# A fitted model's guesses for materials that may not exist (not first-principles results)

ML-r²SCAN+rVV10 run on monoclinic HfSe₃(101) on tetragonal CsN₃(100) (remark: this method failed a lab check) finished: interface separation energy = 0.30 J/m2
ML-r²SCAN+rVV10 run on rhombohedral InSe(0001) on full-Heusler Co₂MnAl(111) (remark: this method failed a lab check) finished: interface separation energy = 1.80 J/m2
ML-r²SCAN+rVV10 run on tetragonal AlInP₂(001) [zincblende (100)] on orthorhombic BaNb₂O₆(021) (remark: this method failed a lab check) finished: interface separation energy = 0.62 J/m2
ML-r²SCAN+rVV10 run on tetragonal NdOBr(001) on hexagonal WB₂(0001) (remark: this method failed a lab check) finished: interface separation energy = 0.88 J/m2
ML-r²SCAN+rVV10 run on hexagonal CdSe(101̄0) on face-centered cubic Rh(111) (remark: this method failed a lab check) finished: interface separation energy = 1.81 J/m2
ML-r²SCAN+rVV10 run on orthorhombic perovskite BaTiO₃(010) on rhombohedral KHoS₂(101̄4) (remark: this method failed a lab check) finished: interface separation energy = 0.84 J/m2
ML-r²SCAN+rVV10 run on full-Heusler Co₂MnSn(111) on rhombohedral Sb₂TeSe₂(0001) (remark: this method failed a lab check) finished: interface separation energy = 1.98 J/m2
ML-r²SCAN+rVV10 run on cubic LaSe(100) on kesterite-type Cu₂ZnSnS₄(001) (remark: this method failed a lab check) finished: interface separation energy = 2.09 J/m2
ML-r²SCAN+rVV10 run on cubic LaPt₂(100) on tetragonal InGaSb₂(001) [zincblende (100)] (remark: this method failed a lab check) finished: interface separation energy = 2.09 J/m2
ML-r²SCAN+rVV10 run on monoclinic Y₂SiO₅(101̄) on half-Heusler DyNiSb(100) (remark: this method failed a lab check) finished: interface separation energy = 1.28 J/m2
ML-r²SCAN+rVV10 run on MgCu2-type ScNi₂(111) on orthorhombic Li₂PdO₂(001) (remark: this method failed a lab check) finished: interface separation energy = 3.52 J/m2
ML-r²SCAN+rVV10 run on hexagonal C(0001) on rhombohedral Bi₂GeTe₄(0001) (remark: this method failed a lab check) finished: interface separation energy = 0.28 J/m2
ML-r²SCAN+rVV10 run on α-Co₂Si(100) on SnSe(100) [Pnma] (remark: this method failed a lab check) finished: interface separation energy = 2.43 J/m2
ML-r²SCAN+rVV10 run on Fm-3m LuN(100) on R-3m GaGeTe(0001), fit 2 (remark: this method failed a lab check) finished: interface separation energy = 0.46 J/m2
ML-r²SCAN+rVV10 run on P-4m2 AlInP2(001) [zincblende (100)] on P4/mmm MnPt(110) (remark: this method failed a lab check) finished: interface separation energy = 2.15 J/m2
ML-r²SCAN+rVV10 run on Fm-3m YSe(100) on Fd-3m LiGa(111) (remark: this method failed a lab check) finished: interface separation energy = 0.87 J/m2
ML-r²SCAN+rVV10 run on tetragonal SrTiN₂(001) on tetragonal Ca₄As₂O(001) (remark: this method failed a lab check) finished: interface separation energy = 0.84 J/m2
ML-r²SCAN+rVV10 run on rhombohedral Ba₂NF(101̄4) on tetragonal FePd(001) (remark: this method failed a lab check) finished: interface separation energy = 1.82 J/m2
ML-r²SCAN+rVV10 run on P63/mmc WSe2(0001) on R-3 SbI3(01-12) (remark: this method failed a lab check) finished: interface separation energy = 0.21 J/m2
ML-r²SCAN+rVV10 run on D019 Ti₃Al(101̄0) on hexagonal NbB₂(0001), lattice match 3 (remark: this method failed a lab check) finished: interface separation energy = 5.48 J/m2
ML-r²SCAN+rVV10 run on Im-3m Ra(111) on C2/c Ta2O5(100) (remark: this method failed a lab check) finished: interface separation energy = 1.31 J/m2
ML-r²SCAN+rVV10 run on orthorhombic Bi₂O₂S(110) on cubic TiN(100) (remark: this method failed a lab check) finished: interface separation energy = 0.82 J/m2
ML-r²SCAN+rVV10 run on cubic ZnTe(110) on tetragonal Ba₂HfS₄(001) (remark: this method failed a lab check) finished: interface separation energy = 0.35 J/m2
ML-r²SCAN+rVV10 run on hexagonal WC(101̄0) on hexagonal Ta₅N₆(101̄0) (remark: this method failed a lab check) finished: interface separation energy = 4.32 J/m2
ML-r²SCAN+rVV10 run on Fe2P-type Pd₂Si(101̄0) on WN(112̄0) [P6₃mc] (remark: this method failed a lab check) finished: interface separation energy = 3.36 J/m2
ML-r²SCAN+rVV10 run on P63/mmc Ti(0001) on Fm-3m TiN(100) (remark: this method failed a lab check) finished: interface separation energy = 3.49 J/m2
ML-r²SCAN+rVV10 run on CsCl-type HoMg(111) on SiO₂(101) [P4₁2₁2] (remark: this method failed a lab check) finished: interface separation energy = 3.12 J/m2
ML-r²SCAN+rVV10 run on cubic NaCl(110) on hexagonal Nb₃Se₄(101̄0) (remark: this method failed a lab check) finished: interface separation energy = 0.65 J/m2
ML-r²SCAN+rVV10 run on monoclinic La₂SiO₅(101̄) on rhombohedral RbLaO₂(101̄4) (remark: this method failed a lab check) finished: interface separation energy = 0.87 J/m2
ML-r²SCAN+rVV10 run on tetragonal ZrSiSe(001) on body-centered cubic Ta(100) (remark: this method failed a lab check) finished: interface separation energy = 2.13 J/m2
ML-r²SCAN+rVV10 run on NaCl-type LiI(100) on chalcopyrite-type ZnSnSb₂(100), lattice match 3 (remark: this method failed a lab check) finished: interface separation energy = 0.23 J/m2
ML-r²SCAN+rVV10 run on full-Heusler Co₂FeSi(100) on rhombohedral YOF(0001) (remark: this method failed a lab check) finished: interface separation energy = 0.67 J/m2